Estimated by a model fitted to DFT

At the ML-estimated r²SCAN+rVV10 level, the hexagonal NiAs(101̄0)/tetragonal TaRu(101) interface shows an interface separation energy of 3.24 J/m².